- BeZrN₂ [R3̄m], Be self-interstitial: ML-r2SCAN with HSE06 band edges (remark: further charges may be stable) transition level above valence band (+1/0) 2.32 eV
- AgGa2AsSe2 [I-4m2], Ba on Ag's site: ML-HSE (remark: further charges may be stable) transition level above valence band (+1/0) 0.93 eV